compound  theory  remark  density [g/cm³]
glassy Si₁₁.₄Zr₁₀.₅Nb₉.₈O₆₈.₃  ML-r²SCAN+rVV10  a learned potential made the glass  3.92